{"formula": "Cu₅Co₂", "sg": "R3̄m, No. 166", "case": "(112̄0) surface", "xc": "ML-RPBE", "adsorption energy of H by RPBE [eV]": -0.28}
{"formula": "Zr₅N₄", "sg": "Cmmm, No. 65", "case": "(1 3 0) surface", "xc": "an ML model of the study of adsorption in HSE06 (starting from r²SCAN's structures)", "adsorption energy of H by HSE06 [eV]": -0.80}
{"formula": "TbLiAs2", "sg": "Pnma", "case": "(001) surface", "xc": "ML-DFT-r2SCAN", "adsorption energy of O by r2SCAN [eV]": -0.57}
{"formula": "CaHgSi", "sg": "F4̄3m, No. 216", "case": "(1 1 1) surface", "xc": "ML-RPBE", "adsorption energy of COOH by RPBE [eV]": -1.05}
{"formula": "Sc3Nb14NO16", "sg": "Fm-3m", "case": "(100) surface", "xc": "ML-DFT-r2SCAN", "adsorption energy of H by r2SCAN [eV]": -0.97}
{"formula": "FeSbO₄", "sg": "P2/c, No. 13", "case": "(0 1 0) surface", "xc": "an ML model of the study of adsorption in HSE06 (starting from r²SCAN's structures)", "adsorption energy of H by HSE06 [eV]": -1.05}
{"formula": "Sr₃Y₄Mg₁₂Sc", "sg": "P4/mnc, No. 128", "case": "(1 1 0) surface", "xc": "an ML model of the study of adsorption in HSE06 (starting from r²SCAN's structures)", "adsorption energy of S by HSE06 [eV]": -3.29}
{"formula": "LiZn₃", "sg": "I4/mmm, No. 139", "case": "(1 1 2) surface", "xc": "an ML model of the study of adsorption in HSE06 (starting from r²SCAN's structures)", "adsorption energy of H by HSE06 [eV]": 0.09}
{"formula": "Nb₂TcCo", "sg": "Fm3̄m, No. 225", "case": "(1 1 1) surface", "xc": "ML-RPBE", "adsorption energy of H by RPBE [eV]": -0.71}
{"formula": "FeIr₄Ni₈", "sg": "C2/m, No. 12", "case": "(3 1 1) surface", "xc": "ML-DFT-r2SCAN", "adsorption energy of H by r2SCAN [eV]": -0.70}
{"formula": "BeZnGe₂As₄", "sg": "I4̄, No. 82", "case": "(1 0 0) surface", "xc": "ML-RPBE", "adsorption energy of C by RPBE [eV]": 3.40}
{"formula": "V12CN3", "sg": "C2/c", "case": "(310) surface", "xc": "ML-DFT-r2SCAN", "adsorption energy of F by r2SCAN [eV]": -2.65}